Predictions of a model fitted to DFT (not first-principles results).

- CdBi2 (space group I4122), interstitial H: an ML model of the study of a defect (r2SCAN+rVV10, against HSE06's band edges) (remark: further charges may be stable) formation energy of the defect with the Fermi level at mid-gap, under growth conditions that favour it 1.1 eV
- Sb4Se3S3 (space group Pmc2_1), antimony-site tin, at the allowed chemical potentials that minimize its formation energy: ML-r2SCAN+rVV10 with HSE06 band edges (remark: further charges may be stable) defect formation energy E^f for a mid-gap Fermi level 0.3 eV
- Sn2ZnMgAs4 (space group I-4), tin-site aluminum: an ML model of the study of a defect (r2SCAN+rVV10, against HSE06's band edges) (remark: further charges may be stable) formation energy of the defect with the Fermi level at mid-gap, under growth conditions that favour it 0.4 eV
- Sn2PtRuTa2 (space group I-42d), tin-site antimony, at the allowed chemical potentials that minimize its formation energy: ML-r2SCAN with HSE06 band edges (remark: further charges may be stable) defect formation energy E^f for a mid-gap Fermi level 0.1 eV
- Na3Sb (space group Fm-3m), C on Sb's site, in the growth that favours it most: ML-r2SCAN+rVV10 with HSE06 band edges (remark: further charges may be stable) defect formation energy E^f for a mid-gap Fermi level 3.6 eV
- Al3InN4 (space group Cm), aluminum-site chromium: an ML model of the study of a defect (r2SCAN, against HSE06's band edges) (remark: further charges may be stable) formation energy of the defect with the Fermi level at mid-gap, under growth conditions that favour it 1.1 eV
- CuIn2PS2 (space group I-4m2), interstitial H, in the growth that favours it most: ML-r2SCAN with HSE06 band edges (remark: further charges may be stable) defect formation energy E^f for a mid-gap Fermi level 1.2 eV
- InLuO3 (space group Pnma), lutetium-site manganese, at the allowed chemical potentials that minimize its formation energy: ML-r2SCAN with HSE06 band edges (remark: further charges may be stable) defect formation energy E^f for a mid-gap Fermi level 1.0 eV
- PrLaS3 (space group Pnma), interstitial sulfur, at the allowed chemical potentials that minimize its formation energy: ML-r2SCAN+rVV10 with HSE06 band edges (remark: further charges may be stable) defect formation energy E^f for a mid-gap Fermi level 1.6 eV
- CdHgTe2 (space group P3m1), interstitial bismuth, at the allowed chemical potentials that minimize its formation energy: ML-r2SCAN+rVV10 with HSE06 band edges (remark: further charges may be stable) defect formation energy E^f for a mid-gap Fermi level 1.3 eV
- RuTe2 (space group Pa-3), Sb on Te's site, in the growth that favours it most: ML-r2SCAN with HSE06 band edges (remark: further charges may be stable) defect formation energy E^f for a mid-gap Fermi level 1.1 eV
- o-Zr3N4, interstitial hydrogen: an ML model of the study of a defect (r2SCAN, against HSE06's band edges) (remark: further charges may be stable) formation energy of the defect with the Fermi level at mid-gap, under growth conditions that favour it 0.7 eV
- ScPO8S2 (space group P2_1/c), interstitial oxygen, at the allowed chemical potentials that minimize its formation energy: ML-r2SCAN with HSE06 band edges (remark: further charges may be stable) defect formation energy E^f for a mid-gap Fermi level 2.3 eV
- ScPS3 (space group P2_1/m), vacancy on the phosphorus sublattice, at the allowed chemical potentials that minimize its formation energy: ML-r2SCAN+rVV10 with HSE06 band edges (remark: further charges may be stable) defect formation energy E^f for a mid-gap Fermi level 1.2 eV
- wurtzite NiO, interstitial hydrogen: an ML model of the study of a defect (r2SCAN, against HSE06's band edges) (remark: further charges may be stable) formation energy of the defect with the Fermi level at mid-gap, under growth conditions that favour it 1.7 eV
- AlInN2 (space group Pna2_1), indium-site hafnium: an ML model of the study of a defect (r2SCAN, against HSE06's band edges) (remark: further charges may be stable) formation energy of the defect with the Fermi level at mid-gap, under growth conditions that favour it -0.3 eV
- LiBO2 (space group I-42d), boron-site chromium, at the allowed chemical potentials that minimize its formation energy: ML-r2SCAN with HSE06 band edges (remark: further charges may be stable) defect formation energy E^f for a mid-gap Fermi level 2.0 eV
- CaBi2Ta2O9 (space group Cmc21), Mg on Bi's site, in the growth that favours it most: ML-r2SCAN with HSE06 band edges (remark: further charges may be stable) defect formation energy E^f for a mid-gap Fermi level 1.2 eV
- KPO3 (space group P21/c), interstitial H, in the growth that favours it most: ML-r2SCAN with HSE06 band edges (remark: further charges may be stable) defect formation energy E^f for a mid-gap Fermi level 1.4 eV
- Ga2Cu2TeS3 (space group C2), sulfur-site chlorine, at the allowed chemical potentials that minimize its formation energy: ML-r2SCAN with HSE06 band edges (remark: further charges may be stable) defect formation energy E^f for a mid-gap Fermi level 0.9 eV
- Zr2Sr3O5S2 (space group Cmc2_1), vacancy on the sulfur sublattice, at the allowed chemical potentials that minimize its formation energy: ML-r2SCAN with HSE06 band edges (remark: further charges may be stable) defect formation energy E^f for a mid-gap Fermi level -0.1 eV
- Ag2SiSe3 (space group Cc), vacancy on the silver sublattice, at the allowed chemical potentials that minimize its formation energy: ML-r2SCAN with HSE06 band edges (remark: further charges may be stable) defect formation energy E^f for a mid-gap Fermi level 0.0 eV
- Be2SiS4 (space group Pnma), sulfur-site phosphorus, at the allowed chemical potentials that minimize its formation energy: ML-r2SCAN with HSE06 band edges (remark: further charges may be stable) defect formation energy E^f for a mid-gap Fermi level 1.4 eV
- Na7O2Br3 (space group I4/mmm), oxygen-site nitrogen, at the allowed chemical potentials that minimize its formation energy: ML-r2SCAN with HSE06 band edges (remark: further charges may be stable) defect formation energy E^f for a mid-gap Fermi level 2.2 eV